Approximate values from a learned model for known or invented materials (not calculations).

ML-DFT-r2SCAN run on Sc2SrZn3 in P4/mmm, (001) surface finished: vacuum work function = 2.50 eV
ML-HSE06 + spin-orbit coupling run on Al0.25In0.75As/In0.625Al0.25Ga0.125As heterostructure (substrate: Si0.5625Ge0.4375(001)) (remark: this method failed a lab check) finished: conduction band discontinuity ΔE_c (positive if higher in the second layer) = 0.04 eV
ML-r2SCAN+rVV10 run on amorphous Ta0.57Si0.34Ti0.09O2.28 (remark: a learned potential made the glass) finished: E = 80 GPa
ML-DFT-r2SCAN run on MnGe53 in F-43m finished: heat of formation = 0.04 eV atom⁻¹